Values estimated by a neural network for possibly hypothetical materials:

ML-HSE06 run on MnGa2O5 in C2/c finished: estimated band gap = 3.23 eV